Learned estimates of DFT results:

Calculations on a film of amorphous Os0.9Tb0.1O1.95 on 4H-SiC with ML-r2SCAN with hybrid band edges (remark: a learned potential made the glass; this method failed a lab check; 4f levels left out) yield a conduction-band offset ΔEc (Os0.9Tb0.1O1.95 minus 4H-SiC) of 0.1 eV. With ML-r²SCAN, we obtain for CoGeSe [P21] an ε∞ of 26. Calculations on amorphous Zr0.6Ta0.4O2.2 on Si3Ge with ML-r2SCAN with hybrid band edges (remark: a learned potential made the glass; this method failed a lab check) yield a conduction-band offset ΔEc (Zr0.6Ta0.4O2.2 minus Si3Ge) of 1.1 eV. With ML-r²SCAN, we obtain for Y3Fe2Si3NiPd [P1] an E_form of -0.7 eV/atom. With ML-r²SCAN, we obtain for Pd3Ni on amorphous HfO2 with 7 O/nm² between them (remark: a learned potential made the glass; this method failed a lab check) a gate electrode EWF of 6.0 eV. With ML-r²SCAN, we obtain for Si-Ta-Sr-O glass (cation ratio Si:Ta:Sr = 83:10:7) (remark: a learned potential made the glass) an estimated Eg including tail states of 4.1 eV. Calculations on monolayer SnS on VTe2 with ML-r2SCAN+rVV10 with HSE06 band edges (remark: this method failed a lab check) yield a Schottky barrier height for electrons of 1.6 eV. Calculations on Ta8P7 [Fm-3m] with ML-r²SCAN yield a bulk modulus B of 196 GPa. With ML-r2SCAN+rVV10 with HSE06 band edges, we obtain for a hexagonal lead iodide (0001) [4H polytype]/cubic gallium arsenide (111)B stack, coincidence cell 2 a valence-band edge of PbI2 above that of GaAs of -2.3 eV. With ML-r²SCAN, we obtain for the NaSn2F5(310) surface [P42/nbc] (from the bulk band edges) a VBM depth below vacuum of 6.2 eV. With ML-r2SCAN+U+rVV10 and HSE06, we obtain for CuCoGaF6 [P-31c] a static k value of 6.3. With ML-r2SCAN+rVV10 with HSE06 band edges, we obtain for hexagonal LaCu2(10-11) deposited on tetragonal InGaAs2(100) [zincblende (110)], coincidence cell 3 (remark: this method failed a lab check) a Schottky barrier height for electrons of 0.0 eV. Calculations on the (110) surface of IrSn2 [Cmce] with ML-r²SCAN yield a surface energy per unit area of 1.0 J/m^2. With ML-HSE06 on a learned potential's paths, we obtain for migration of the Sb vacancy in NaMgAl2SbTe3 [Cm] (ion charge: 2, path: the easiest) a migration energy of 1.2 eV. Calculations on CaSnGe2O6 [C2/c] with ML-r²SCAN yield a static k value of 13. Calculations on Pnma LaGaO3(100) on R-3m RbTmO2(10-14), fit 2 with ML-r2SCAN+rVV10 with HSE06 band edges (remark: 4f levels left out) yield a valence-band edge of LaGaO3 above that of RbTmO2 of -1.0 eV.